ML estimates for materials that may not exist (not calculations).

Crystal	Space group	System	Method	Migration barrier [eV]
Cs2S4SiZn	Pc, monoclinic	vacancy-mediated cesium self-diffusion, ion charge: 1, path: the easiest	ML-r2SCAN on a learned potential's paths	0.4